Estimates, from a fitted model

# ML-estimated bandgap [eV]; ML-estimated atomic volume [Å^3]; ML-estimated formation energy [eV/atom]
H6PtI2N2 1.9, 15.69, -0.33
KInSn2S5.75Se0.25 2.2, 25.9, -0.77
AlTaN2 2.0, 9.52, -1.4
KAu 1.8, 30.5, -0.26
BeTl2SnS4 2.0, 23.6, -0.62
Cs0.8K1.2MoBr4O14 3.3, 16.76, -0.60
Ba3B2TeO9 3.9, 14.09, -2.7
Y2Te3 1.1, 33.5, -1.6
Cs3SbO4 4.2, 24.5, -1.8
PrTaO4 4.4, 13.37, -3.5
K3Si0.97Ge0.03O3 4.5, 18.08, -2.4
Ge0.97Si0.03S2 3.5, 24.5, -0.45
Lu0.18Dy0.82VO4 3.7, 13.35, -3.2
SrTe0.73Se0.27 3.5, 34.9, -2.1
Ba3As2S8 2.4, 26.7, -1.3
BeSn0.95Ge0.05P2 1.6, 19.62, -0.27